Surrogate-model predictions

compound & space group & case & method & remark & result \\
\hline
La$_{2}$O$_{3}$ & P$\bar{3}$m1 & Zr hopping between interstitial positions, hexagonal, +2 charge state & estimated DFT (r2SCAN) & - & migration barrier 1.73 eV \\
α-Al$_{2}$O$_{3}$ & - & $\mathrm{V_{O}}$–$\mathrm{Lu_{Al}}$ & ML-estimated hybrid DFT (HSE06) & shallow levels aren't counted & E$_{CBM}$ - E(3+/2+) 8.01 eV \\
AlAs & F$\bar{4}$3m & W hopping between interstitial positions, zinc-blende, +4 charge state & surrogate DFT (r2SCAN) & - & migration barrier 1.84 eV \\
wurtzite ZnO & - & $\mathrm{Lu_{Zn}}$–$\mathrm{Cl_{O}}$ & surrogate hybrid DFT (HSE06) & - & E$_{bind}$ (($\mathrm{Cl_{O}}$–$\mathrm{Lu_{Zn}}$)$^{2+}$ formed from $\mathrm{Cl_{O}}^{+}$ + $\mathrm{Lu_{Zn}}^{+}$, positive = bound) -0.73 eV \\
tetragonal SrTiO$_{3}$ & - & $\mathrm{Cu_{i}}$–$\mathrm{P_{O}}$ & ML-hybrid DFT (HSE06) & - & E$_{bind}$ (neutral pair from neutral constituents, positive = bound) 1.91 eV \\
alpha-quartz SiO2 & P3221 & As on O's site next to P on Si's site & surrogate hybrid DFT (HSE06) & - & E$_{bind}$ (($\mathrm{As_{O}}$–$\mathrm{P_{Si}}$)$^{+}$ formed from $\mathrm{As_{O}}^{0}$ + $\mathrm{P_{Si}}^{+}$, positive = bound) 0.79 eV \\
zinc-blende ZnS & F$\bar{4}$3m & $\mathrm{Cr_{i}}$–$\mathrm{N_{S}}$ & ML-predicted hybrid DFT (HSE06) & - & E$_{bind}$ (($\mathrm{N_{S}}$–$\mathrm{Cr_{i}}$)$^{-}$ formed from $\mathrm{N_{S}}^{-}$ + $\mathrm{Cr_{i}}^{0}$, positive = bound) 0.52 eV \\
4H-SiC & P63mc & Ga on Si's site next to Sn on C's site & ML-estimated hybrid DFT (HSE06) & - & E$_{bind}$ (($\mathrm{Ga_{Si}}$–$\mathrm{Sn_{C}}$)$^{0}$ formed from $\mathrm{Ga_{Si}}^{-}$ + $\mathrm{Sn_{C}}^{+}$, positive = bound) 0.8 eV \\
InGaZnO$_{4}$ & P2/m & $\mathrm{Y_{Ga}}$–$\mathrm{Ti_{Ga}}$, alloy in an ordered configuration & estimated hybrid DFT (HSE06) & - & E$_{bind}$ (($\mathrm{Ti_{Ga}}$–$\mathrm{Y_{Ga}}$)$^{+}$ formed from $\mathrm{Ti_{Ga}}^{+}$ + $\mathrm{Y_{Ga}}^{0}$, positive = bound) 0.14 eV \\
beta-Ga$_{2}$O$_{3}$ & C2/m & $\mathrm{Fe_{i}}$–$\mathrm{Al_{Ga}}$ & ML-predicted hybrid DFT (HSE06) & shallow levels aren't counted & E(+/0) - E$_{VBM}$ 3.74 eV \\
α-SnO & P4/nmm & $\mathrm{P_{O}}$–$\mathrm{Na_{Sn}}$ & surrogate hybrid DFT (HSE06) & - & E$_{bind}$ (Fermi energy at the valence band edge, positive = bound) 0.88 eV \\
rhombohedral LaAlO3 & R-3c & N on O's site next to interstitial Co & estimated hybrid DFT (HSE06) & shallow levels aren't counted & E(2+/+) - E$_{VBM}$ 1.84 eV \\
ferroelectric orthorhombic HfO$_{2}$ & - & $\mathrm{W_{Hf}}$–$\mathrm{Ti_{Hf}}$ & estimated hybrid DFT (HSE06) & shallow levels aren't counted & E(+/0) - E$_{VBM}$ 3.49 eV \\
α-quartz GeO$_{2}$ & - & vanadium interstitial neighboring a Sn-for-Ge substitution & surrogate hybrid DFT (HSE06) & shallow levels aren't counted & E(+/0) - E$_{VBM}$ 4.38 eV \\
W & Im$\bar{3}$m & $\mathrm{V_{W}}$-mediated $\mathrm{Mn_{W}}$ diffusion, bcc & estimated DFT (r2SCAN) & - & migration barrier 1.94 eV \\
CuAu-I ordered InGaAs2 & P-4m2 & Ca on In's site next to Zr on Ga's site, an ordered alloy & surrogate hybrid DFT (HSE06) & - & E$_{bind}$ (($\mathrm{Ca_{In}}$–$\mathrm{Zr_{Ga}}$)$^{0}$ formed from $\mathrm{Ca_{In}}^{-}$ + $\mathrm{Zr_{Ga}}^{+}$, positive = bound) 0.25 eV \\